# Properties predicted by machine learning for possibly hypothetical materials

ML-r2SCAN with HSE06 band edges gives Mg on Na's site in PtNa6Ge2O9 [Fm-3m] (in the growth that favours it most) (remark: further charges may be stable) a formation energy (EF = Eg/2) of 0.9 eV.
ML-r2SCAN with HSE06 band edges predicts that a H interstitial defect in KZnF3 [Pm-3m, cubic] (defect formation energy minimized over growth conditions) (remark: further charges may be stable) has a formation energy (EF = Eg/2) of 1.5 eV.
ML-r2SCAN with HSE06 band edges predicts that As incorporated on the Se sublattice in CdBe2Se3 [Fdd2, orthorhombic] (defect formation energy minimized over growth conditions) (remark: further charges may be stable) has a formation energy (EF = Eg/2) of 0.4 eV.
an ML model of the study of a defect (r2SCAN+rVV10, against HSE06's band edges, with one trapped carrier's self-interaction removed) gives O on S's site in Mg2HgZn2S5 [C2] (remark: further charges may be stable) a defect formation energy at mid-gap under the most favorable growth conditions of 1.2 eV.
an ML model of the study of a defect (r2SCAN+rVV10, against HSE06's band edges, with one trapped carrier's self-interaction removed) gives vanadium incorporated on the Mg sublattice in ordered Mg0.75Hg0.25Te [P-43m, cubic] (remark: further charges may be stable) a defect formation energy at mid-gap under the most favorable growth conditions of 1.1 eV.
ML-r2SCAN with HSE06 band edges predicts that a H interstitial defect in SrMg2N2 [P-3m1, trigonal] (defect formation energy minimized over growth conditions) (remark: further charges may be stable) has a formation energy (EF = Eg/2) of 0.8 eV.
an ML model of the study of a defect (r2SCAN, against HSE06's band edges) gives a Na interstitial defect in TaOP [C2/m, monoclinic] (remark: further charges may be stable) a defect formation energy at mid-gap under the most favorable growth conditions of 1.0 eV.
ML-r2SCAN with HSE06 band edges predicts that N incorporated on the As sublattice in monoclinic CoAs2 (defect formation energy minimized over growth conditions) (remark: further charges may be stable) has a formation energy (EF = Eg/2) of 3.2 eV.
ML-r2SCAN+rVV10 with HSE06 band edges predicts that a Se vacancy in BaCuScTe2Se [Cmcm, orthorhombic] (defect formation energy minimized over growth conditions) (remark: further charges may be stable) has a formation energy (EF = Eg/2) of 2.4 eV.
ML-r2SCAN with HSE06 band edges predicts that a Te vacancy in alpha-SnTe (defect formation energy minimized over growth conditions) (remark: further charges may be stable) has a formation energy (EF = Eg/2) of 1.7 eV.
an ML model of the study of a defect (r2SCAN, against HSE06's band edges, with one trapped carrier's self-interaction removed) predicts that Ga incorporated on the Si sublattice in Zn2SiO4-I (remark: further charges may be stable) has a defect formation energy at mid-gap under the most favorable growth conditions of 1.6 eV.
ML-r2SCAN+rVV10 with HSE06 band edges predicts that Al incorporated on the Mg sublattice in ordered Mg0.5Cd0.5GeAs2 [I-4, tetragonal] (defect formation energy minimized over growth conditions) (remark: further charges may be stable) has a formation energy (EF = Eg/2) of 0.3 eV.
ML-r2SCAN with HSE06 band edges gives Fe incorporated on the Dy sublattice in hexagonal Dy2O3 (defect formation energy minimized over growth conditions) (remark: further charges may be stable) a formation energy (EF = Eg/2) of 1.4 eV.
an ML model of the study of a defect (r2SCAN, against HSE06's band edges) gives a Ca interstitial defect in ordered Hf0.25Zr0.75O2 [I-42m, tetragonal] (remark: further charges may be stable) a defect formation energy at mid-gap under the most favorable growth conditions of 1.8 eV.
ML-r2SCAN with HSE06 band edges predicts that B incorporated on the Ge sublattice in Sr3GeO5 [P4/ncc, tetragonal] (defect formation energy minimized over growth conditions) (remark: further charges may be stable) has a formation energy (EF = Eg/2) of -0.3 eV.
ML-r2SCAN with HSE06 band edges gives Nb incorporated on the vanadium sublattice in CuMgVO4 [Cmcm, orthorhombic] (defect formation energy minimized over growth conditions) (remark: further charges may be stable) a formation energy (EF = Eg/2) of 1.3 eV.